Q: What does ML-HSE06 hybrid DFT give for RaPr6O4(PO4)4 (P-1)?
A: The static dielectric constant is 14.

Q: What does ML-r²SCAN+U and HSE06 give for CuCsF3 (C2/c, monoclinic)?
A: The static dielectric constant is 6.4.

Task: estimate the ML-r²SCAN and HSE06 result for SrAu2S2 (I41/amd).
Answer: static dielectric constant 12

Q: What does ML-PBE0 give for ReLaO5 (I-4, tetragonal)?
A: The static dielectric constant is 9.

Task: estimate the ML-r²SCAN+U and HSE06 result for BiZnV2F13 (C2/m, monoclinic).
Answer: static dielectric constant 11

Task: estimate the ML-r2SCAN meta-GGA result for Ca7Be14Zn3O24 (C2221).
Answer: static dielectric constant 10

Task: estimate the ML-r²SCAN+U and HSE06 result for BiGaIn5Mn2F14 (C2, monoclinic).
Answer: static dielectric constant 23

Task: estimate the ML-r²SCAN and r²SCAN+rVV10 result for Mg3TeSe2 (Cmcm).
Answer: static dielectric constant 15

Q: What does ML-r2SCAN meta-GGA give for TlNa3Si12B4O32 (P-1, triclinic)?
A: The static dielectric constant is 6.1.

Q: What does ML-r²SCAN and r²SCAN+rVV10 give for NSb3Te6 (R3m, rhombohedral)?
A: The static dielectric constant is 97.

Task: estimate the ML-r2SCAN meta-GGA result for GaNaRb2F6 (R-3m, rhombohedral).
Answer: static dielectric constant 6.3

Task: estimate the ML-r2SCAN meta-GGA result for Ba3In2MoO9 (Immm).
Answer: static dielectric constant 36